Estimates for ideal, clean interfaces

| crystal | functional | remark | result |
|---|---|---|---|
| Pd(001) on La-ended La2SiO5(010) (X1 oxyorthosilicate structure) | estimated r²SCAN+rVV10 | this method failed a lab check: a work of adhesion's change between two substrates | separation work 1.1 J m⁻² |
| cubic Co2MnSi(111)/monoclinic YTaO4(010) junction | estimated r²SCAN+rVV10 | this method failed a lab check: work of separation | ideal work of separation (W_sep) 1.4 J m⁻² |
| tetragonal Ti5Te4(100)/rhombohedral Bi2Se3(0001) junction | estimated r²SCAN+rVV10 | this method failed a lab check: work of separation | ideal work of separation (W_sep) 0.3 J m⁻² |
| P21/m HfSe3(001) on I4mm BaSrTi2O6(110) [perovskite (100)] | estimated r²SCAN+rVV10 | - | ideal work of separation (W_sep) 0.5 J m⁻² |